Rough figures, taken from calculations and perturbed at random

* ferroelectric orthorhombic HfO2, La on Hf's site next to a vacancy of O: approximate HSE06 transition level for 0/-1 relative to the VBM 4.49 eV
* HfZrO4 (space group Pc), first-neighbour pair formed by Y occupying one Zr site and Ga on the Hf sublattice, an ordered alloy: approximate HSE06 (remark: Ga_Hf–Y_Zr(-4) can rearrange into a lower defect; some electrons of Ga_Hf–Y_Zr(-4) may be the host's own; the host may rearrange around Ga_Hf–Y_Zr(-4); some electrons of Ga_Hf(-3) may be the host's own; the host may rearrange around Ga_Hf(-3)) pair binding energy at total charge -4 -0.67 eV